Estimates for ideal, clean interfaces

At the estimated r2SCAN+rVV10 level, a W₅Si₃ (100) (I4/mcm)/MgTa₂O₆ (100) (P4₂/mnm) stack (remark: this method failed a lab check: work of separation) shows an ideal work of separation of 1.5 J m-2.
At the estimated r2SCAN+rVV10 level, a ThSiO₄ (110) (I4₁/amd)/CaO₂ (001) (I4/mmm) stack shows an ideal work of separation of 1.13 J m-2.
According to estimated r2SCAN+rVV10, Fd-3m LaPt2(111) on R-3m PtCoO2(0001) has an ideal work of separation of 4.95 J m-2.
According to estimated r2SCAN+rVV10, a Hf (0001) (P6₃/mmc)/YSi₂ (001) (I4₁/amd) stack has an ideal work of separation of 3.88 J m-2.
At the estimated r2SCAN+rVV10 level, GeO₂ (101) (rutile type) with a Cu (111) overlayer (remark: this method failed a lab check: a work of adhesion's change between two substrates) shows an ideal work of separation of 1.59 J m-2.
According to estimated r2SCAN+rVV10, a MnPt (110) (P4/mmm)/Yb (111) (Fm-3m) stack has an ideal work of separation of 2.81 J m-2.
According to estimated r2SCAN+rVV10, a ThGe (100) (Fm-3m)/GaAs (100) (F-43m) stack (remark: this method failed a lab check: work of separation) has an ideal work of separation of 1.3 J m-2.
At the estimated r2SCAN+rVV10 level, Pnnm CrB4(101) on I4/mmm Ba2HfS4(001) (remark: this method failed a lab check: work of separation) shows an ideal work of separation of 0.9 J m-2.
At the estimated r2SCAN+rVV10 level, a LuPd (100) (Pm-3m)/K₂SnCl₆ (110) (Fm-3m) stack (remark: this method failed a lab check: work of separation) shows an ideal work of separation of 2.48 J m-2.
At the estimated r2SCAN+rVV10 level, β-NaFeO2-structured LiGaO₂ (100) with a Ta (110) overlayer (remark: this method failed a lab check: a work of adhesion's change between two substrates) shows an ideal work of separation of 2.56 J m-2.
At the estimated r2SCAN+rVV10 level, a HfB₁₂ (111) (Fm-3m)/MoTe₂ (0001) (P6₃/mmc) stack (remark: this method failed a lab check: work of separation) shows an ideal work of separation of 0.49 J m-2.
At the estimated r2SCAN+rVV10 level, R-3m AgScO2(01-12) on R-3 SbI3(10-11) shows an ideal work of separation of 0.35 J m-2.
At the estimated r2SCAN+rVV10 level, an Ir (110) (Fm-3m)/NaMgF₃ (001) (Pnma) stack (remark: this method failed a lab check: work of separation) shows an ideal work of separation of 0.9 J m-2.
At the estimated r2SCAN+rVV10 level, a Ti₆Ge₅ (110) (Ibam)/NiSb₂ (010) (Pnnm) stack shows an ideal work of separation of 2.11 J m-2.
According to estimated r2SCAN+rVV10, rock salt-structured CaO (001) with a Ca (111) overlayer (remark: this method failed a lab check: a work of adhesion's change between two substrates) has an ideal work of separation of 0.58 J m-2.
According to estimated r2SCAN+rVV10, a MgO (100) (Fm-3m)/Rb₂S₅ (001) (P2₁2₁2₁) stack has an ideal work of separation of 0.4 J m-2.
According to estimated r2SCAN+rVV10, a MoO₂ (100) (P4₂/mnm)/AgScO₂ (11-20) (R-3m) stack (remark: this method failed a lab check: work of separation) has an ideal work of separation of 0.85 J m-2.
According to estimated r2SCAN+rVV10, an AuZn (110) (Pm-3m)/LaSb (100) (Fm-3m) stack has an ideal work of separation of 1.39 J m-2.
At the estimated r2SCAN+rVV10 level, a KH (110) (Fm-3m)/LaSF (001) (P4/nmm) stack shows an ideal work of separation of 0.46 J m-2.
According to estimated r2SCAN+rVV10, a CuAu (001) (P4/mmm)/AlInAs₂ (100) (P-4m2) [zincblende (110)] stack (remark: this method failed a lab check: work of separation) has an ideal work of separation of 2.11 J m-2.
According to estimated r2SCAN+rVV10, a ScNi₂ (111) (Fd-3m)/TiRe (111) (Pm-3m) stack has an ideal work of separation of 4.53 J m-2.
At the estimated r2SCAN+rVV10 level, a BaTiO₃ (110) (P4mm)/BP (110) (F-43m) stack shows an ideal work of separation of 1.39 J m-2.
At the estimated r2SCAN+rVV10 level, a ZrN (100) (Fm-3m)/OsAl₂ (101) (I4/mmm) stack (remark: this method failed a lab check: work of separation) shows an ideal work of separation of 2.4 J m-2.
According to estimated r2SCAN+rVV10, a Fe₃C (010) (Pnma)/CuBSe₂ (103) (I-42d) stack (remark: this method failed a lab check: work of separation) has an ideal work of separation of 1.99 J m-2.
According to estimated r2SCAN+rVV10, an YPd₃ (100) (Pm-3m)/TbMg (100) (Pm-3m) stack has an ideal work of separation of 3.57 J m-2.
At the estimated r2SCAN+rVV10 level, P63/mmc Ti2GaC(0001) on P63/mcm Ta5N6(0001) shows an ideal work of separation of 2.71 J m-2.
According to estimated r2SCAN+rVV10, a CrI₃ (0001) (R-3)/LaOF (101) (P4/nmm) stack has an ideal work of separation of 0.3 J m-2.
At the estimated r2SCAN+rVV10 level, a VRh₃ (111) (Pm-3m)/LaZn₅ (0001) (P6/mmm) stack shows an ideal work of separation of 4.09 J m-2.
At the estimated r2SCAN+rVV10 level, a LiGa (111) (Fd-3m)/Pt (110) (Fm-3m) stack shows an ideal work of separation of 3.97 J m-2.
At the estimated r2SCAN+rVV10 level, a TaSi₂ (10-11) (P6₄22)/Co₂B (101) (I4/mcm) stack shows an ideal work of separation of 4.1 J m-2.
According to estimated r2SCAN+rVV10, a W (110) (Im-3m)/ZrSiO₄ (110) (I4₁/amd) stack (remark: this method failed a lab check: work of separation) has an ideal work of separation of 1.46 J m-2.
At the estimated r2SCAN+rVV10 level, Im-3m Nb(110) on Pmc21 ScAlN2(010) [wurtzite (10-10)] (remark: this method failed a lab check: work of separation) shows an ideal work of separation of 2.48 J m-2.